# Output of a DFT surrogate

Compound	Symmetry	Case	Method	Remark	Result
Bi (0001)–C-terminated antiperovskite-type Ti₃AlC (001) interface	-	-	ML-r²SCAN+rVV10	this method failed a lab check	work of separation 1.12 J/m²
ThHg₄Te₂Se₃S	Cm	neutral v_{Se}, Se-rich growth conditions	ML-r²SCAN+rVV10	-	formation energy 1.52 eV
BaCa₂Nb₂O₇	I4/mmm	-	ML-HSE06	-	estimated band gap 0.00 eV
amorphous As9Ge16Se65Te10	-	-	ML-r²SCAN	a learned potential made the glass	static dielectric constant 10.0
SrCuPd₂PbF₁₁	Pm	-	ML-r²SCAN	-	mean electron effective mass 10.2 electron masses
Er₃Zr₂B₁₀Rh₁₀C₅	I4/mmm	-	ML-r²SCAN	-	mean linear thermal expansion at 300 K 6.6 ppm/K
Ba₅SrAl₄Si₂O₁₆	P1̄	-	ML-HSE06	without LO-TO splitting	highest zone-center phonon frequency 1012 cm⁻¹
Sc₉Nb₈Al₈B₁₄	Cm	-	ML-r²SCAN	-	estimated band gap 0.00 eV
SrLaFe(GeO₄)₂	P1̄	-	ML-r²SCAN+U	-	mean electron effective mass 35 electron masses
AlCo₆ (101̄0)	R3̄	-	ML-r²SCAN	-	work function 4.57 eV
BaSb2F12	P-1	S on F's site	ML-r²SCAN+rVV10 with HSE06 band edges	further charges may be stable	transition level above valence band (0/-1) 5.87 eV
BaSnO₃/KNbO₃ grown on KTaO₃(001)	-	-	an ML model of a dielectric-dependent hybrid with spin–orbit coupling	this method failed a lab check	electron barrier from the first layer into the second -0.27 eV
Ir₂O₃	Pm3̄	-	ML-r²SCAN+U	-	hole mass 1.57 m_e
Ti₃In₂Bi (114)	P4/mmm	-	ML-RPBE	-	adsorption energy of OH by RPBE -1.67 eV
InP₁₋ₓSbₓ (x = 0.9375)/CdTe grown on CdTe(001)	-	-	ML-HSE06 with spin–orbit coupling	this method failed a lab check	electron barrier from the first layer into the second 0.52 eV
LaTmTe3	P21/m	(101) surface, from the bulk band edges	ML-HSE06	4f levels left out	ionization potential 5.64 eV